monoclinic Li3MoO4 in Pc, neutral oxygen vacancy defect (Vac_{O}), O-rich growth conditions
functional: ML-r2SCAN+U
defect formation energy: 4.75 eV

tetragonal CIrSr2 in I-42d, (102) face
functional: ML-r2SCAN+D4
WF: 2.67 eV

amorphous Sn–Si–Zn–O (29.4 at.% Sn, 2.4 at.% Si, 2.4 at.% Zn and 65.9 at.% O)
functional: ML-r2SCAN+rVV10
remark: a learned potential made the glass
energy of formation from the elements: -1.80 eV per atom

Ge2ON2(110)/silver(III) oxide (110) interface
functional: ML-r2SCAN+rVV10 with HSE06 band edges
valence band offset Ev(Ge2ON2) − Ev(Ag2O3): 0.03 eV

KHgF3(100)/sodium yttrium sulfide (0001) interface
functional: ML-r2SCAN+rVV10 with HSE06 band edges
valence band offset Ev(KHgF3) − Ev(NaYS2): -0.49 eV

lanthanum on zirconia
functional: ML-DFT (r2SCAN)
remark: a learned potential made the glass; this method failed a lab check
effective gate work function φm,eff: 3.60 eV

Zn11CuW12O48 in C2
functional: ML-r2SCANh
predicted energy gap: 2.55 eV

trigonal Bi4Si in P-3m1
functional: ML-DFT (r2SCAN)
predicted energy gap: 0.00 eV

amorphous NiFeP (atomic ratio Ni:Fe:P = 54:9:37)
functional: ML-DFT (r2SCAN)
remark: a learned potential made the glass
energy of formation from the elements: -0.33 eV per atom

Rb7CeIn2Cu2Br18 in P-1
functional: ML-r2SCAN+U+rVV10
conduction-band effective mass: 1.08 mₑ

amorphous Si64B36 oxynitride with 74% N
functional: ML-DFT (r2SCAN)
remark: a learned potential made the glass
low-frequency dielectric constant: 6.58

monoclinic Gd2HfO5 in P2_1/c
functional: ML-DFT (r2SCAN)
static relative permittivity: 23.7